# Estimates from a network trained on simulations for known or invented materials

germanium diselenide (GeSe2) (#43), hydrogen interstitial (H_i) / an ML model of the study of a defect (r²SCAN, against HSE06's band edges, with one trapped carrier's self-interaction removed) (remark: further charges may be stable) / defect formation enthalpy at mid-gap E_F under the growth conditions most favourable to the defect 1.3 eV
Y3Ga5O12 (Ia-3d), interstitial H, in the growth that favours it most / ML-r²SCAN with HSE06 band edges (remark: further charges may be stable) / energy of defect formation with the Fermi level at the gap centre 0.6 eV
HfSnO4 (#115), substitutional carbon on the oxygen site (C_O), in the growth that favours it most / ML-r²SCAN with HSE06 band edges (remark: further charges may be stable) / energy of defect formation with the Fermi level at the gap centre 4.4 eV
ordered Sn0.5Ge0.5O2 (#65), potassium interstitial (K_i) / an ML model of the study of a defect (r²SCAN, against HSE06's band edges) (remark: further charges may be stable) / defect formation enthalpy at mid-gap E_F under the growth conditions most favourable to the defect 6.7 eV
Mg4TaGeCO9 (#1), missing oxygen atom (V_O), in the growth that favours it most / ML-r²SCAN with HSE06 band edges (remark: further charges may be stable) / energy of defect formation with the Fermi level at the gap centre 2.6 eV
GaLa2As3 (Cc), Si on Ga's site, in the growth that favours it most / ML-r²SCAN with HSE06 band edges (remark: further charges may be stable) / energy of defect formation with the Fermi level at the gap centre 0.3 eV
stannite copper magnesium tin selenide, substitutional silicon on the magnesium site (Si_Mg), in the growth that favours it most / ML-r²SCAN with HSE06 band edges (remark: further charges may be stable) / energy of defect formation with the Fermi level at the gap centre 1.0 eV
potassium metaphosphate (KPO3) (#14), hydrogen interstitial (H_i), in the growth that favours it most / ML-r²SCAN with HSE06 band edges (remark: further charges may be stable) / energy of defect formation with the Fermi level at the gap centre 1.4 eV
KScSi3CS6 (#160), substitutional phosphorus on the carbon site (P_C) / an ML model of the study of a defect (r²SCAN+rVV10, against HSE06's band edges, with one trapped carrier's self-interaction removed) (remark: further charges may be stable) / defect formation enthalpy at mid-gap E_F under the growth conditions most favourable to the defect 0.5 eV
anti-bixbyite beryllium phosphide, substitutional oxygen on the phosphorus site (O_P), in the growth that favours it most / ML-r²SCAN with HSE06 band edges (remark: further charges may be stable) / energy of defect formation with the Fermi level at the gap centre 2.6 eV
Si2CGe (#122), magnesium interstitial (Mg_i) / an ML model of the study of a defect (r²SCAN, against HSE06's band edges) (remark: further charges may be stable) / defect formation enthalpy at mid-gap E_F under the growth conditions most favourable to the defect 3.2 eV